According to ML-r2SCAN and r2SCAN+rVV10, In4SiSb2Te (Pmma) has a static k value of 16.